Estimates, from a fitted model

Columns: ML-estimated thermal conductivity κ [W/(m K)]; ML-estimated average volume per atom [Å³]
Sr2MgMn2O7 (P-42_1m, #113) | 1.95 12.16
NdCuSeO | 2.22 17.50
Ba0.48Sr0.52F2 | 3.55 17.91
Al0.3In0.7As | 6.6 26.1
InSnSe3 | 0.91 27.0
Ca2Zn2Cd24Sn9Ge5 | 3.50 23.9
La3Fe5O12 | 4.32 12.91
Rb3Bi2I6Cl3 | 0.236 40.8